rhombohedral Ba₃W₂O₉ in R3̄c, evaluated at temperature T = 300 K by ML-r2SCAN → 50% thermal conductivity accumulation frequency 46.1 cm⁻¹
monoclinic CoRh₃Ge₄ in Pm by ML-r2SCAN → ε2 at 5 eV excluding the intraband (Drude) term 12.8